Surrogate-model predictions

surrogate HSE06 predicts that an Y_Zr substitution next to interstitial manganese in HfZrO4 (space group Pc) (an ordered alloy) has a pair binding energy at total charge +1 of 0.54 eV. ML-HSE06 predicts that Sr at a site normally held by Hf next to a single Ba atom replacing Hf in HfO2 (space group Pca21) has a binding energy (positive if they attract) (Fermi level at the host's own trapped hole's level) of 0.02 eV. surrogate HSE06 predicts that the C_O-Mn_Zr complex in monoclinic ZrO2 has an energy lowering upon pairing, C_O(-2) + Mn_Zr(-1) → C_O–Mn_Zr(-3) of 0.01 eV. surrogate HSE06 predicts that the Br_O-F_O pair in corundum (Al2O3) (remark: shallow levels aren't counted) has a 0/-2 charge-state transition energy above the VBM of 7.55 eV.